Surrogate-model predictions for materials that may not exist (not first-principles results).

ML-r²SCAN predicts that Ag1 Mg1 P2 Sr1 (Pm-3m) has an incompressibility of 65 GPa.
ML-r2SCAN+U+rVV10 gives Cl6 Nb1 V1 (P-31m) a hole effective mass of 6.2 m_e.
ML-r²SCAN gives Ge(001) with a ReB$_2$ overlayer an interfacial energy γ of 2.70 J/m².
ML-r2SCAN on a learned potential's paths predicts that C vacancy (V$_{C}$) diffusion in C1 Fe6 Si2 (P-62m) (path: the easiest) has an E$_{mig}$ of 1.89 eV.
ML-r2SCAN+rVV10 predicts that a-SiScTiO$_x$N$_y$ (Si:Sc:Ti = 47:39:14, O:N = 95:5) (remark: a learned potential made the glass) has a density ρ of 3.11 g/cc.
ML-r2SCAN with HSE06's shift predicts that a-SiYO$_x$N$_y$ (Si:Y = 76:24, O:N = 62:38) (remark: a learned potential made the glass; this method failed a lab check) has an estimated optical band gap E$_g$ from the Tauc plot of 4.90 eV.
ML-r2SCAN+rVV10 predicts that a-Sn$_{0.79}$Zn$_{0.14}$Mg$_{0.07}$O$_{1.79}$ (remark: a learned potential made the glass) has a density ρ of 6.34 g/cc.
ML-r²SCAN predicts that Cu1 Si1 (Pm-3m) (remark: without LO-TO splitting) has a top zone-centre optical mode of 263 1/cm.
ML-r²SCAN gives Na3NbSe2S2 (Cmm2) a G of 8.5 GPa.
ML-HSE gives interstitial Te in Mg4 S1 Te3 (Pmn2$_1$) (remark: further charges may be stable) an ε(+/0) − E$_v$ of 0.65 eV.
ML-r²SCAN gives In in the Pd matrix (T = 600 K) a ΔG$_{seg}$ (bulk → GB) of -0.10 eV.
ML-HSE06, on the structure from r2SCAN predicts that C1 O4 Zr1 (I4$_1$/amd) has an ion-clamped dielectric constant from the HSE06 hybrid functional of 3.80.
ML-r2SCAN+rVV10 gives K2BeAgI6 (I4/mmm) a hole effective mass of 0.58 m_e.
ML-r²SCAN gives Ca3 N8 Os1 U3 (P-3m1) a plasma frequency of 1.02 eV.
ML-r²SCAN gives a neutral Sr-site vacancy in As6 Ca2 Mg6 Sr1 (P-3m1) (Sr-rich limit) a defect formation energy of 5.04 eV.
ML-r2SCAN+rVV10 gives a-HfZrO$_x$N$_y$ (Hf:Zr = 68:32, O:N = 54:46) (remark: a learned potential made the glass) a density ρ of 8.63 g/cc.